Surrogate-model predictions

With ML-r2SCAN+rVV10, we obtain for a film of Rh(001) on NiSi(111) (MnP type) (remark: this method has passed no lab check, and failed one on pairs that react) an interfacial cleavage energy of 4.57 J/m^2.
Calculations on a LaRh(111) [Cmcm]/La2O3(01-11) [P-3m1] stack with ML-r2SCAN+rVV10 (remark: this method failed a lab check: work of separation) yield a work of separation (WoS) of 0.97 J/m^2.
With ML-r2SCAN+rVV10, we obtain for Fd-3m NdMg2(111) on Fm-3m SrSe(100) (remark: this method failed a lab check: work of separation) a work of separation (WoS) of 0.82 J/m^2.
Calculations on a HfTe2(0001) [P-3m1]/LiCoO2(10-14) [R-3m] stack with ML-r2SCAN+rVV10 (remark: this method failed a lab check: work of separation) yield a work of separation (WoS) of 0.43 J/m^2.